All values below are estimates from a machine-learned model of what the named method would give, not calculations or measurements. Some random noise has been added.

According to ML-estimated r2SCAN, the bulk-to-interface segregation energy for Ag at an interstitial site at the YGa (relaxed from COD 2310244)/Si(111) interface (remark: an idealized interface) equals about -4.11 eV.
Modelling Co at an interstitial site and a single Hf interstitial side by side in ZnSe with ML-estimated HSE06, one finds that the association energy (energy released on pairing, with all species neutral) is 2.23 eV.
Property: interstitial trapping energy; system: the dopant-decorated vacancy SnV in Ge after capturing the Nb interstitial (remark: all defects neutral); ML-estimated HSE06 value: 2.3 eV.
ML-estimated r2SCAN+rVV10 puts the interfacial work of separation for a layer of La(001) on a substrate of B-ended aluminium diboride-type TiB2(0001) with a sheet density of 1.1e15 Mn atoms per cm² sandwiched between them (remark: this method has passed no lab check, and failed one on pairs that react) at about 4.2 J/m2.
In the case of Nb at a site normally held by Ti in the first coordination shell of the Se_O substitutional defect in anatase TiO2 (remark: all defects neutral), the defect-defect binding energy from ML-estimated HSE06 is -0.40 eV.
Our ML-estimated r2SCAN estimate of the relaxed separation work (lower of the values for leaving the impurity on the film or on the substrate) for Ir(001) in contact with rutile-type IrO2(101) across an interface containing 10.9 atoms of C per square nanometre (remark: not checked against measurements) is 2.8 J/m2.
Density functional theory with ML-estimated r2SCAN puts the segregation energy (energy change on moving the dopant from inside the semiconductor to its most stable interface site) for the C_i defect at the Yb3Ge5 (AlB2 type with ordered vacancies)/Ge(111) interface (remark: an idealized interface) at about -2.7 eV.
Entry for the Cu_Si substitutional defect and the Sb_Si substitutional defect in adjacent positions in the Si lattice: ML-estimated HSE06 complex binding energy (sum of the two neutral formation energies minus that of the neutral pair) = 1.5 eV.
